| formula | symmetry | functional | energy of formation [eV per atom] |
|---|---|---|---|
| Y2MnNiCo4 | Amm2, No. 38 | ML-r2SCAN meta-GGA | -0.14 |